* V11CrB8 (P2/m, monoclinic), neutral vacant Cr site, chromium-rich environment: ML-DFT (r2SCAN) ΔEf 2.87 eV
* single-layer WSi2N4 on a tantalum diselenide electrode: ML-r2SCAN+rVV10 Wad (unrelaxed) 0.31 J/m^2
* P63/mmc Be(0001) on P3221 SiO2(01-11): ML-r2SCAN+rVV10 (remark: this method failed a lab check) separation work 1.15 J/m^2
* Ir (Im-3m, cubic), dilute Y dopant: ML-DFT (r2SCAN) impurity solution energy relative to its pure element -0.88 eV
* Co(0001) on V-ended V3Si(001) (A15 structure): ML-r2SCAN+rVV10 (remark: this method failed a lab check) ideal work of separation (W_sep) 4.34 J/m^2
* H7C8N (P-1, triclinic): ML-r2SCAN+rVV10 estimated bandgap 2.88 eV
* a-LaAlHfON (16.6 at.% La, 15.3 at.% Al, 10.6 at.% Hf, 33.9 at.% O and 23.5 at.% N): ML-r2SCAN+rVV10 (remark: a learned potential made the glass) energy of formation -2.68 eV per atom
* single-layer gallium(II) sulfide on a silver (111) electrode: ML-r2SCAN+rVV10 with HSE06 band edges (remark: this method failed a lab check) Ec − EF at the interface 0.46 eV
* AuGeF6 (P-1): ML-r2SCAN+rVV10 estimated bandgap 1.49 eV
* Ca8Ga2Ge(2 0 -1) surface (C2/m, monoclinic): ML-RPBE RPBE-calculated carbon adsorption energy ΔE_C* 2.51 eV
* Li2CuN(20-21) surface (P-3m1, trigonal): ML-DFT (r2SCAN) E_vac − EF 2.55 eV
* ZnCd2Si3Ag6Se12 (P1, triclinic), neutral vacant Ag site, silver-rich environment: ML-DFT (r2SCAN) ΔEf 0.52 eV
* Li2SrCaAl6N8 (P-6m2, hexagonal): ML-DFT (r2SCAN) shear modulus 106 GPa
* interface of GeSn (12.5% Sn) with SiGe (34.375% Ge) grown on Si(001): ML-HSE06 with spin–orbit coupling (remark: this method failed a lab check) conduction band step from Ge0.875Sn0.125 to Si0.65625Ge0.34375 -0.14 eV
* ZrMn5In4Ga6Co(1 0 0) surface (P4mm, tetragonal): an ML model of the study of adsorption in HSE06+D4 (starting from r2SCAN+rVV10's structures) adsorption energy E_ads of HCOO calculated using HSE06 with the D4 dispersion correction -2.39 eV
* Y7MgB4Pd2 (R-3m, rhombohedral): ML-r2SCAN+rVV10 estimated bandgap 0.00 eV
* Ti2MgNiIr2Al2 (P-4m2, tetragonal): ML-DFT (r2SCAN) free-carrier plasma frequency 2.25 eV
* CuAl2(P2O7)2 (P21/c, monoclinic), Cu vacancy (Va_Cu) diffusion, ion charge: 1, path: the easiest: ML-HSE06 on a learned potential's paths migration barrier 1.83 eV
* amorphous Cu83Al11B6 oxide: ML-r2SCAN with HSE06's shift (remark: a learned potential made the glass; this method failed a lab check) estimated Tauc optical gap 3.31 eV
* Cs2LiPS4 (Cmm2, orthorhombic): ML-r2SCAN+rVV10 estimated bandgap 2.87 eV
* AlCoSn3Ir3 (P-1): ML-DFT (r2SCAN) orientation-averaged linear expansion coefficient α(300 K) 8.8 ×10⁻⁶ K⁻¹
* BeTl12Cu2SnS13(0 0 1) surface (I41/a, tetragonal): ML-RPBE CO adsorption energy using the revised PBE functional of Hammer, Hansen and Nørskov -0.09 eV
* Sb2POF13 (Cc, monoclinic): ML-r2SCAN+rVV10 estimated bandgap 4.70 eV
* amorphous silicon aluminum yttrium oxide (Si0.88Al0.08Y0.04O1.94): ML-hybrid DFT (HSE06) (remark: a learned potential made the glass) estimated band gap Eg including band-tail states 6.20 eV
* Sc3RuC4 on β-Ga2O3(-201): ML-r2SCAN with HSE06 band edges (remark: this method failed a lab check) Ec − EF at the interface -0.36 eV
* K2Cd2OSe2 (C2/m, monoclinic): ML-hybrid DFT (HSE06) estimated bandgap 2.37 eV
* In2Sc(SeO4)2·6H2O(1 0 0) surface (P21/c, monoclinic), from the bulk band edges: ML-hybrid DFT (HSE06) E_vac − E_VBM 6.75 eV
* W-Al-Co amorphous alloy (18 at.% Al and 13 at.% Co, balance W): ML-DFT (r2SCAN) (remark: a learned potential made the glass; the modulus is about 15% above a fully relaxed glass's) modulus of elasticity in tension 204 GPa
* Ti3MoN4(10-10) surface (P63/mmc, hexagonal): ML-DFT (r2SCAN) E_vac − EF 3.47 eV
* Zn0.5625Cd0.4375S/Si0.0625Ge0.9375 on GaAs(001): ML-HSE06 with spin–orbit coupling (remark: this method failed a lab check) conduction band step from Zn0.5625Cd0.4375S to Si0.0625Ge0.9375 0.19 eV
* Sr3AlN3 (P63/m, hexagonal), at 300 kelvin: ML-r2SCAN+rVV10 lattice thermal conductivity κ_pure of isotopically pure material 5.8 W m-1 K-1
* cubic germanium telluride (100) with an orthorhombic SrSn (010) overlayer: ML-r2SCAN+rVV10 with HSE06 band edges (remark: this method failed a lab check) Ec − EF at the interface -0.03 eV